Estimates for ideal, clean interfaces

When SrAg5(0001) [P6/mmm] on top of FeP2(001) [Pnnm] is calculated with surrogate r2SCAN+rVV10 (remark: this method failed a lab check: work of separation), the work of separation is 2.22 J/m².

When LaCu2(10-11) [P6/mmm] on top of Sr3Ti2O7(001) [I4/mmm] is calculated with surrogate r2SCAN+rVV10 (remark: this method failed a lab check: work of separation), the work of separation is 1.23 J/m².

We ran surrogate r2SCAN+rVV10 on Lu2Si2O7(010) [C2/m] on top of RuGa2(010) [Fddd] and found that its work of separation is 1.11 J/m².

We ran surrogate r2SCAN+rVV10 on ScTe(10-10) [P63/mmc] on top of KTbS2(0001) [R-3m] (remark: this method failed a lab check: work of separation) and found that its work of separation is 0.29 J/m².

We ran surrogate r2SCAN+rVV10 on Fd-3m ZrW2(110) on Pm-3m HoRh(110) and found that its work of separation is 3.68 J/m².

When Hf2Si(101) [I4/mcm] on top of BaI2(100) [Pnma] is calculated with surrogate r2SCAN+rVV10 (remark: this method failed a lab check: work of separation), the work of separation is 0.8 J/m².

When ZrTe3(001) [P21/m] on top of Sc5Si3(10-10) [P63/mcm] is calculated with surrogate r2SCAN+rVV10, the work of separation is 1.98 J/m².

We ran surrogate r2SCAN+rVV10 on NbAs2(20-1) [C2/m] on top of Al(111) [Fm-3m] and found that its work of separation is 1.83 J/m².

When NiAs(10-10) [P63/mmc] on top of CsBr(110) [Pm-3m] is calculated with surrogate r2SCAN+rVV10 (remark: this method failed a lab check: work of separation), the work of separation is 0.3 J/m².

We ran surrogate r2SCAN+rVV10 on Pnnm OsP2(010) on P3121 GeO2(10-10) and found that its work of separation is 2.24 J/m².

We ran surrogate r2SCAN+rVV10 on Cu(001) on Ni2B(112) (CuAl2 structure) (remark: this method has passed no lab check, and failed one on pairs that react) and found that its work of separation is 3.72 J/m².

When TiN(001) on ZrO2(001) (tetragonal zirconia structure) is calculated with surrogate r2SCAN+rVV10 (remark: this method failed a lab check: a work of adhesion's change between two substrates), the work of separation is 1.02 J/m².